crystal	space group	method	formation energy [eV/atom]
Ca2TeO5	P21/c	ML-r²SCAN	-2.34